Rough figures, taken from calculations and perturbed at random.

Approximate HSE06 charge-state transition level (1−/2−) referenced to the VBM for the point defect Ga(P) in InP: about 1.3 eV.
Checked the approximate HSE06 charge-state transition level (1+/1−) referenced to the VBM for the (V(Ga) + Hf(In)) complex in InGaZnO4 (P2/m, No. 10, compositionally ordered alloy) (remark: the host may rearrange around Hf_In–v_Ga(+1); Hf_In–v_Ga can rearrange into a lower defect) and got about 1.43 eV.
For the charge-state transition level (0/3−) referenced to the VBM of the (V(In) + Mg(In)) complex in InP (remark: Mg_In–v_In(0) can rearrange into a lower defect; the host may rearrange around Mg_In–v_In(0); Mg_In–v_In can rearrange into a lower defect), approximate r²SCAN yields 0.56 eV.
We report the approximate r²SCAN charge-state transition level (2+/1+) referenced to the VBM for the (Sb(Si) + Pt(Si)) complex in Si (remark: at or just beyond a band edge in HSE06) as 0.04 eV.
We report the approximate PBE0 charge-state transition level (1+/0) referenced to the VBM for N on O's site next to Ti on Ga's site in β-Ga2O3 (C2/m) as about 1.93 eV.
Approximate HSE06 predicts the charge-state transition level (2−/3−) referenced to the VBM for Zn on Ga's site next to a vacancy of Ga in zinc-blende GaSb (F-43m) to be 0.8 eV.
Question: For a vacancy of Ga next to a vacancy of N in wurtzite GaN (P63mc), what is the charge-state transition level (1−/2−) referenced to the VBM in approximate HSE06? Answer: 2.22 eV.
If you need the charge-state transition level (5+/3+) referenced to the VBM for the (S(O) + Al(Hf)) complex in m-HfO2 (remark: the host may rearrange around Al_Hf–S_O(+5); Al_Hf–S_O(+5) may not be converged; a level of Al_Hf–S_O may be missing), approximate HSE06 gives 0.41 eV.
At the approximate PBE0 level, the charge-state transition level (0/1−) referenced to the VBM for Ge on Si's site next to interstitial F in α-quartz SiO2 (P3221) (remark: Ge_Si–F_i can rearrange into a lower defect) is 2.16 eV.
Question: For Ca on La's site next to a vacancy of O in rhombohedral LaAlO3 (R-3c), what is the charge-state transition level (0/1−) referenced to the VBM in approximate PBE0? Answer: about 4.58 eV.
According to approximate HSE06, the charge-state transition level (3+/2+) referenced to the VBM for the (Si(Ga) + N(O)) complex in InGaZnO4 (P2/m, No. 10, compositionally ordered alloy) equals 0.39 eV.
